Machine-learning estimates (not calculations):

Q: What does ML-DD-RSH-CAM give for a substitutional Te impurity at the S site (TeS) in zirconium trisulfide in P21/m (remark: further charges may be stable)?
A: The (1-/0) acceptor level above the valence band is 2.04 eV.

Q: What does ML-HSE give for a C vacancy defect (VC) in Li2B19C3 in C2/c (remark: further charges may be stable)?
A: The (1-/0) acceptor level above the valence band is 1.28 eV.

Task: estimate the ML-r2SCAN with HSE06 band edges result for a substitutional Zn impurity at the Sn site (ZnSn) in ordered Sr0.5Ca3.5Sn2S7F2 in P21/c (remark: further charges may be stable).
Answer: (1-/0) acceptor level above the valence band 1.10 eV

Task: estimate the ML-HSE result for a Lu vacancy defect (VLu) in TlLuTe2 in R-3m (remark: further charges may be stable).
Answer: (1-/0) acceptor level above the valence band 0.00 eV

Task: estimate the ML-r2SCAN with HSE06 band edges result for a substitutional Nb impurity at the Sc site (NbSc) in Rb2GdScS4 in P-3m1 (remark: further charges may be stable).
Answer: (1-/0) acceptor level above the valence band 2.78 eV

Q: What does ML-HSE give for a substitutional Na impurity at the Ba site (NaBa) in BaCuScS3 in Cmcm (remark: further charges may be stable)?
A: The (1-/0) acceptor level above the valence band is 0.01 eV.

Q: What does ML-HSE give for a Rb-on-S antisite defect (RbS) in RbLuBeS3 in Cmcm (remark: further charges may be stable)?
A: The (1-/0) acceptor level above the valence band is 3.27 eV.

Task: estimate the ML-r2SCAN with HSE06 band edges result for a substitutional N impurity at the O site (NO) in ordered Mg0.75Zn0.25O in P-43m (remark: further charges may be stable).
Answer: (1-/0) acceptor level above the valence band 2.90 eV